Approximate values: calculated results with some random noise added.

[approximate r2SCAN] The work of separation with slabs frozen at the interface geometry for a Ti3Sb/HfSiO4 stack (remark: a learned potential made the glass) is about 1.13 J m-2.
Checked the approximate r²SCAN+rVV10 unrelaxed interfacial cleavage energy for monolayer SnS on Pb(100) and got 0.21 J m-2.
Evaluating the work of separation with slabs frozen at the interface geometry for largely disordered Mg on amorphous HfO2 with 2 O/nm² between them (remark: a learned potential made the glass) with approximate r2SCAN gives 2.46 J m-2.
Within approximate r2SCAN, the work of separation with slabs frozen at the interface geometry for a crystalline HfN/HfO2 stack, interfacial oxygen 4.5 nm⁻² (remark: a learned potential made the glass) comes to about 4.70 J m-2.
The approximate r2SCAN work of separation with slabs frozen at the interface geometry for a crystalline MoWN2/Al2O3 stack (remark: a learned potential made the glass) is 2.45 J m-2.
Based on approximate r²SCAN+rVV10, the unrelaxed interfacial cleavage energy for SnS2 monolayer supported on IrO2(110) is estimated at about 0.01 J m-2.
The value we adopt for the approximate r²SCAN+rVV10 unrelaxed interfacial cleavage energy of WS2 monolayer supported on Pd(100) is about 1.09 J m-2.
In approximate r2SCAN, the work of separation with slabs frozen at the interface geometry associated with a Re3Ga/HfO2 stack (remark: a learned potential made the glass) is about 1.3 J m-2.
Approximate r2SCAN predicts the work of separation with slabs frozen at the interface geometry for crystalline W3AlN4 on amorphous HfO2 with 2 O/nm² between them (remark: a learned potential made the glass) to be 2.7 J m-2.
Approximate r²SCAN+rVV10 | WSe2 monolayer supported on Ag(111) | unrelaxed interfacial cleavage energy | about 0.42 J m-2
